Surrogate-model predictions

ML-estimated HSE06 predicts that a nearest-neighbor pair of a Li atom at an interstitial site and an extra, interstitial Cu atom in alpha-quartz SiO2 (P3221) (remark: shallow levels aren't counted) has a +3/+2 ionization level above the VBM of 0.89 eV.

ML-HSE06 gives the Sc_Hf-Se_O pair in monoclinic HfO2 (remark: shallow levels aren't counted) a transition level above valence band (+5/+3) of 0.99 eV.

surrogate HSE06 predicts that Nb substituting for B beside a Ca_B substitution in cubic BAs (F-43m) (remark: shallow levels aren't counted) has a E(+1/0) − E_VBM of 0.94 eV.

surrogate DFT-HSE06 gives an interstitial vanadium atom next to a barium atom occupying a zirconium lattice site in monoclinic zirconia (remark: shallow levels aren't counted) a (3+/+) level relative to the valence band maximum of 0.92 eV.

surrogate HSE06 gives Re on W's site next to Ti on W's site in 2H-WS2 (P63/mmc) (remark: shallow levels aren't counted) a ε(0/-1) above the valence band maximum of 0.19 eV.

surrogate HSE06 predicts that a single Fe atom replacing Ga and I at a site normally held by N side by side in wurtzite GaN (remark: shallow levels aren't counted) has a location of ε(+2/+1) above the valence band edge of 1.32 eV.

estimated HSE06 predicts that the Ag_Si-S_C complex in 3C-SiC (remark: shallow levels aren't counted) has a position of the 0/-1 level above the VBM of 1.4 eV.

ML-predicted HSE06 gives an extra Mn atom between lattice sites paired with a single Be atom replacing Zn at nearest-neighbour distance in wurtzite ZnO (P63mc) (remark: shallow levels aren't counted) a ε(+3/+2) above the valence band maximum of 0.76 eV.

surrogate HSE06 predicts that the Al_Zn-P_Zn pair in sphalerite (ZnS) (remark: shallow levels aren't counted) has a transition level above valence band (+2/0) of 1.86 eV.

ML-HSE06 gives interstitial C next to interstitial Li in c-In2O3 (remark: shallow levels aren't counted) a transition level for +4/+3 relative to the VBM of 0.96 eV.